# Machine-learning estimates

ML-r2SCAN+rVV10 run on Ca2SrPo2S (space group Pnma), temperature: 300 K finished: frequency below which phonons contribute 50% of κL = 32.4 1/cm